Estimates, from a fitted model

Columns: ML-estimated highest phonon frequency [wavenumbers]; ML-estimated formation enthalpy [eV/atom]; ML-estimated melting point [K]; ML-estimated volume per atom V₀ [Å^3]; ML-estimated bulk modulus B [GPa]
In5Sb3Te3: 183 -0.30 870 33.8 35.2
NbH6ON3: 3274 -0.61 640 9.25 26.0
BC2I2NClF3: 2011 -0.93 380 21.3 8.8
Tl2AgBiCl6: 268 -0.97 640 28.4 26.9
dibromine monoxide: 641 -0.01 320 25.0 11.0
FeP2S2O8: 1243 -1.81 890 13.42 47.3
RbAuN2: 1480 0.06 740 22.1 22.8
La6S4N3Cl: 518 -2.26 1800 23.1 68
Si3Sb4O12: 991 -2.26 1300 14.48 44.3
K2LiSc0.97Cr0.03F6: 533 -3.61 1200 13.70 48.0
Cs0.8Y0.2O1.87: 974 -1.49 970 21.0 29.1
Y0.06Gd0.94CrO3 (Pnma, No. 62): 705 -3.17 2600 11.19 200
Cs4CuI6: 131 -1.44 740 46.4 11.2
BeCr2Se4: 455 -0.79 1500 19.32 77
Mg2As1.74P0.26O7: 1090 -2.26 1400 11.69 106
Li1.884Si1.9B0.1O4.884: 1195 -2.96 1400 11.08 76
SiSO4: 1190 -2.08 680 12.85 26.1
Gd3Mn2NbO9: 733 -3.17 2000 12.64 152
Zn2GeMo2O7: 781 -1.93 1600 11.31 168
CsGe5FeO12: 986 -1.94 1400 14.88 73
Li2Be2SiH10: 2152 -0.14 540 8.89 19.6
Mn0.95Ti0.05S2O4: 1015 -1.55 850 14.60 39.8
SiPtO4: 961 -1.76 1400 11.20 128
La3W(BrO2)3: 759 -3.02 1700 17.25 83